Output of a DFT surrogate for possibly hypothetical materials.

[ML-DFT-r2SCAN] Sn2In2Pt3 in No. 12: enthalpy of formation = -0.5 eV per atom
[ML-DFT-r2SCAN] SbTeRu2Se2 in No. 29: enthalpy of formation = -0.4 eV per atom